Task: estimate the ML-DFT-r2SCAN result for BaMgB2O5 (space group P21/c).
Answer: total infrared intensity 6870 km/mol

Q: What does ML-PBEsol+U give for Nb2NiO6 (space group C2/c)?
A: The total infrared intensity is 12572 km/mol.

Q: What does ML-r2SCAN+rVV10 and r2SCAN give for SnCa5Se6 (space group Ccce)?
A: The total infrared intensity is 3984 km/mol.

Q: What does ML-r2SCAN+U and HSE06 give for Ru2CuCaBa2F14 (space group C2/c)?
A: The total infrared intensity is 5324 km/mol.

Task: estimate the ML-r2SCAN and HSE06 result for Eu7H2F12 (space group P-6).
Answer: total infrared intensity 7471 km/mol

Q: What does ML-r2SCAN+U and HSE06 give for Bi2MgBa3O9 (space group C2)?
A: The total infrared intensity is 11175 km/mol.

Task: estimate the ML-DFT-r2SCAN result for MgNaH3 (space group P6_3/mmc).
Answer: total infrared intensity 8340 km/mol

Task: estimate the ML-DFT-r2SCAN result for P6Pd2PtO18 (space group P-1).
Answer: total infrared intensity 21632 km/mol